compound	space group	theory	static permittivity
KVO(AsO4)	Cmc21	ML-r2SCAN+U and HSE06	8.7
Ca6Te5Se	C2/m	ML-r2SCAN and r2SCAN+rVV10	11.5
KZnLu3O6	P-1	ML-r2SCAN	13.7
Rb3VO4	I-42m	ML-r2SCAN	6.7
CaAl2S4	Pnma	ML-r2SCAN and r2SCAN+rVV10	10.5
Bi2(SO4)3	R-3	ML-r2SCAN	14.1
Ba6Sc2In3GaO15	P-1	ML-r2SCAN+U and HSE06	21.1
Cs3Zn3Te6As7	Aea2	ML-r2SCAN and r2SCAN+rVV10	9.7
Sr24Ru5CoO36	P-3	ML-r2SCAN, with HSE06's ε∞	15.7
La4O4Se3	Amm2	ML-r2SCAN	24.2
Ba3SiO5	P-43m	ML-r2SCAN	16.6
InAlTeS2	Cmc21	ML-r2SCAN and r2SCAN+rVV10	11.1